Estimates for ideal, clean interfaces

With ML-estimated r²SCAN+rVV10, we obtain for Mo$_{3}$Si(100)/CsF(100) (remark: this method failed a lab check: work of separation) a work of separation of 0.7 J/m². With ML-estimated r²SCAN+rVV10, we obtain for Bi$_{2}$GeO$_{5}$(100)/TiO$_{2}$(101) [I4$_{1}$/amd] a work of separation of 1.3 J/m². Calculations on V$_{6}$Si$_{5}$(110)/PdGe(011) with ML-estimated r²SCAN+rVV10 yield a work of separation of 2.6 J/m². Calculations on ThTe(110)/PdSb$_{2}$(110) with ML-estimated r²SCAN+rVV10 yield a work of separation of 2 J/m². With ML-estimated r²SCAN+rVV10, we obtain for V$_{3}$Sb(100)/ZnAl$_{2}$Se$_{4}$(100) (remark: this method failed a lab check: work of separation) a work of separation of 1.6 J/m². With ML-estimated r²SCAN+rVV10, we obtain for Pd$_{2}$B(110)/wurtzite CuI(10$\bar{1}$0) (remark: this method failed a lab check: work of separation) a work of separation of 1.3 J/m². With ML-estimated r²SCAN+rVV10, we obtain for CaMg$_{2}$Bi$_{2}$(0001)/NaYS$_{2}$(0001) a work of separation of 0.6 J/m². Calculations on CaAg(001)/TiSi$_{2}$(001) [Cmcm] with ML-estimated r²SCAN+rVV10 yield a work of separation of 1.7 J/m². Calculations on Fm-3m Ag(100) on Pnnm InS(101) with ML-estimated r²SCAN+rVV10 (remark: this method failed a lab check: work of separation) yield a work of separation of 1 J/m². Calculations on SrTiO$_{3}$(100)/SrN$_{2}$O$_{6}$(100) with ML-estimated r²SCAN+rVV10 yield a work of separation of 0.6 J/m². With ML-estimated r²SCAN+rVV10, we obtain for Sr$_{2}$SnS$_{4}$(100)/RbSmS$_{2}$(0001) a work of separation of 0.7 J/m². With ML-estimated r²SCAN+rVV10, we obtain for Pt$_{2}$Si$_{3}$(0001)/SiTe$_{2}$(0001) a work of separation of 1.8 J/m². With ML-estimated r²SCAN+rVV10, we obtain for KTbS$_{2}$(10$\bar{1}$4)/AgCl(110) a work of separation of 0.9 J/m². Calculations on CoSi$_{2}$(110)/Cu$_{2}$ZnSnS$_{4}$(100) with ML-estimated r²SCAN+rVV10 (remark: this method failed a lab check: work of separation) yield a work of separation of 1.7 J/m². Calculations on Pm-3m YbIn(100) on P4mm BaTiO3(100) with ML-estimated r²SCAN+rVV10 (remark: this method failed a lab check: work of separation) yield a work of separation of 2.6 J/m². Calculations on P42/mnm CrO2(100) on Pnma GaO2H(100) with ML-estimated r²SCAN+rVV10 (remark: this method failed a lab check: work of separation) yield a work of separation of 1.7 J/m². Calculations on Bi(0001)/orthorhombic perovskite-type NaTaO$_{3}$(001) with ML-estimated r²SCAN+rVV10 (remark: this method failed a lab check: a work of adhesion's change between two substrates) yield a work of separation of 0.3 J/m². With ML-estimated r²SCAN+rVV10, we obtain for ZrIr$_{3}$(111)/ThP(100) a work of separation of 3.2 J/m². With ML-estimated r²SCAN+rVV10, we obtain for Pt$_{2}$Si$_{3}$(0001)/CdAs$_{2}$(100) (remark: this method failed a lab check: work of separation) a work of separation of 1.1 J/m². Calculations on Sr(001)/rock salt-type TaC(110) with ML-estimated r²SCAN+rVV10 (remark: this method has passed no lab check, and failed one on pairs that react) yield a work of separation of 2.7 J/m². Calculations on ThN(100)/NaF(100) with ML-estimated r²SCAN+rVV10 (remark: this method failed a lab check: work of separation) yield a work of separation of 0.5 J/m². With ML-estimated r²SCAN+rVV10, we obtain for trigonal SiO$_{2}$(10$\bar{1}$0)/AgBr(100) a work of separation of 1.1 J/m². Calculations on Ru$_{2}$Si(010)/CsHgF$_{3}$(110) with ML-estimated r²SCAN+rVV10 (remark: this method failed a lab check: work of separation) yield a work of separation of 1.6 J/m². With ML-estimated r²SCAN+rVV10, we obtain for ZrS$_{3}$(001)/TcP$_{3}$(100) a work of separation of 0.3 J/m².